Estimated by a model fitted to DFT

compound	space group	case	theory	remark	result
magnesia	Fm-3m, No. 225	Ti_Mg-Ti_Mg complex	ML-estimated HSE06 hybrid DFT	shallow levels aren't counted	(3+/2+) level relative to the valence band maximum 2.56 eV
zincblende boron nitride	-	Zr_B-Sb_B complex	estimated HSE06 hybrid DFT	-	binding energy E_b (positive = bound) for Sb_B^+ + Zr_B^+ → (Sb_B-Zr_B)^2+ -0.24 eV
2H-aluminum nitride	-	Nb_Al-In_Al complex	ML-estimated HSE06 hybrid DFT	-	binding energy E_b (positive = bound) for In_Al^0 + Nb_Al^+ → (In_Al-Nb_Al)^+ 0.06 eV
alpha-quartz SiO2	P3221	I on O's site next to interstitial H	ML-HSE06 hybrid DFT	-	binding energy E_b (positive = bound) for neutral defects 3.77 eV
4H-silicon carbide	-	N_i-Be_Si complex	ML-HSE06 hybrid DFT	shallow levels aren't counted	(−/2−) level relative to the valence band maximum 2.58 eV
zincblende gallium(III) arsenide	F-43m, No. 216	vacancy-mediated tungsten diffusion on the gallium sublattice, 2- charge state	estimated r2SCAN meta-GGA	-	migration barrier 2.19 eV
zincblende zinc telluride	F-43m, No. 216	Ta_i diffusion, 2+ charge state	estimated r2SCAN meta-GGA	-	migration barrier 1.45 eV
2H-WSe2	P63/mmc	Cu on W's site next to Nb on W's site	estimated HSE06 hybrid DFT	-	binding energy E_b (positive = bound) for Fermi level at the conduction band minimum -0.93 eV
ZnO	P63mc	Co migration by the interstitial mechanism, wurtzite, charge +1	ML-r2SCAN meta-GGA	-	migration barrier 0.81 eV
cubic scandium(III) oxide	Ia-3, No. 206	V_O-Ti_Sc complex	surrogate HSE06 hybrid DFT	-	binding energy E_b (positive = bound) for Ti_Sc^+ + V_O^2+ → (Ti_Sc-V_O)^3+ -0.25 eV
diamond-cubic Ge	Fd-3m	Pt on Ge's site next to interstitial Ge	ML-HSE06 hybrid DFT	-	binding energy E_b (positive = bound) for neutral defects 1.95 eV
zircon (ZrSiO4)	-	Mg_Zr-Mg_Si complex	ML-estimated HSE06 hybrid DFT	shallow levels aren't counted	(0/−) level relative to the valence band maximum 1.25 eV
c-indium sesquioxide	-	Y_In-Ga_In complex	estimated HSE06 hybrid DFT	-	binding energy E_b (positive = bound) for neutral defects 0.04 eV
CaF2	Fm-3m	Hf on Ca's site next to S on F's site	surrogate HSE06 hybrid DFT	-	binding energy E_b (positive = bound) for Hf_Ca^2+ + S_F^3+ → (Hf_Ca-S_F)^5+ -1.49 eV
c-silicon	-	Ni_i-Cl_Si complex	ML-estimated HSE06 hybrid DFT	shallow levels aren't counted	(2+/+) level relative to the valence band maximum 0.4 eV
zincblende cadmium telluride	F-43m, No. 216	vacancy-mediated nitrogen diffusion on the tellurium sublattice, 1+ charge state	ML-predicted r2SCAN meta-GGA	-	migration barrier 1.5 eV
α-aluminium oxide	R-3c, No. 167	Li_Al-Fe_Al complex	estimated HSE06 hybrid DFT	shallow levels aren't counted	(+/0) level relative to the valence band maximum 0.67 eV
monoclinic zirconium oxide	-	Ta_Zr-Mo_Zr complex	ML-predicted HSE06 hybrid DFT	shallow levels aren't counted	(2+/+) level relative to the valence band maximum 3.08 eV
polar orthorhombic hafnium dioxide	Pca2_1, No. 29	La_Hf-Cu_Hf complex	estimated HSE06 hybrid DFT	shallow levels aren't counted	(3−/4−) level relative to the valence band maximum 3.13 eV
A-type lanthanum(III) oxide	-	Zr_La-Be_La complex	ML-predicted HSE06 hybrid DFT	shallow levels aren't counted	(2−/3−) level relative to the valence band maximum 5.08 eV
zinc-blende ZnSe	F-43m	Re on Zn's site next to Si on Zn's site	ML-HSE06 hybrid DFT	-	binding energy E_b (positive = bound) for Fermi level at the conduction band minimum 0.41 eV
wurtzite gallium(III) nitride	P6_3mc, No. 186	Ba_Ga-B_Ga complex	ML-HSE06 hybrid DFT	shallow levels aren't counted	(+/0) level relative to the valence band maximum 0.64 eV
rutile stannic oxide	-	F_i-Sc_Sn complex	ML-estimated HSE06 hybrid DFT	-	binding energy E_b (positive = bound) for neutral defects 1.01 eV
Si2N2O	Cmc21	Ag on Si's site next to W on Si's site	estimated HSE06 hybrid DFT	-	binding energy E_b (positive = bound) for Ag_Si^3- + W_Si^0 → (Ag_Si-W_Si)^3- 0.48 eV
β-silicon nitride	-	Ti_Si-Se_N complex	surrogate HSE06 hybrid DFT	shallow levels aren't counted	(0/−) level relative to the valence band maximum 4.46 eV
rhombohedral LaAlO3	R-3c	Li on La's site next to a vacancy of La	ML-predicted HSE06 hybrid DFT	-	binding energy E_b (positive = bound) for Fermi level in the middle of the gap -0.67 eV
molybdenite (molybdenum(IV) sulfide)	P6_3/mmc, No. 194	Sc_Mo-Re_Mo complex	ML-HSE06 hybrid DFT	shallow levels aren't counted	(0/−) level's depth below the conduction band minimum 1.28 eV
α-quartz germanium oxide	-	Sc_Ge-Be_Ge complex	ML-HSE06 hybrid DFT	-	binding energy E_b (positive = bound) for Be_Ge^- + Sc_Ge^- → (Be_Ge-Sc_Ge)^2- 0.07 eV
zinc-blende SiGe	F-43m	Bi on Ge's site next to Re on Si's site, an ordered alloy	ML-predicted HSE06 hybrid DFT	shallow levels aren't counted	(0/−) level relative to the valence band maximum 1.07 eV
ZB indium(III) phosphide	-	V_P-Ag_In complex	ML-predicted HSE06 hybrid DFT	-	binding energy E_b (positive = bound) for Ag_In^2- + V_P^+ → (Ag_In-V_P)^- 1.35 eV
ordered Hf0.5Zr0.5O2	Pc, No. 7	V_Hf-Mg_Zr complex, chemically ordered alloy	ML-HSE06 hybrid DFT	-	binding energy E_b (positive = bound) for Mg_Zr^2- + V_Hf^4- → (Mg_Zr-V_Hf)^6- -0.91 eV
cubic Y2O3	Ia-3	Ta on Y's site next to interstitial H	surrogate HSE06 hybrid DFT	shallow levels aren't counted	(+/0) level relative to the valence band maximum 4.81 eV